ML estimates for materials that may not exist (not simulated directly)

TlOH (P21) by ML-r²SCAN => static dielectric constant 18.0
bilayer Ti2PSe2 by ML-r2SCAN+rVV10 (remark: this method failed a lab check) => work of separation 0.374 J m-2